Surrogate-model predictions

[ML-predicted hybrid DFT (HSE06)] monoclinic hafnium oxide in P2_1/c, pair made of a Nb atom occupying a Hf lattice site and an interstitial vanadium atom (remark: shallow levels aren't counted): (2-/3-) level relative to the valence band maximum = 5.64 eV
[ML-predicted HSE06] HfZrO4 in Pc, P replacing a Zr atom paired with a C atom at an interstitial site, an ordered alloy (remark: shallow levels aren't counted): thermodynamic charge transition level (+1/-1) from the valence band = 3.56 eV
[ML-estimated HSE06] cubic CdTe, Sn on Cd's site next to Ta on Cd's site (remark: shallow levels aren't counted): position of the +3/+1 level above the VBM = 0.63 eV
[surrogate HSE06] α-Al2O3, zinc atom occupying an aluminum site next to interstitial manganese (remark: shallow levels aren't counted): transition level above valence band (-1/-2) = 7.6 eV